| Crystal | Space group | Functional | Result |
|---|---|---|---|
| Ta2FeAg | P4/mmm | ML-DFT-r2SCAN | product of resistivity and electron mean free path along the most favourable axis 9.9 ×10⁻¹⁶ Ω m² |
| Ba₆Co₂P | P2₁/c, No. 14 | ML-DFT-r2SCAN | cohesive energy 2.97 eV/atom |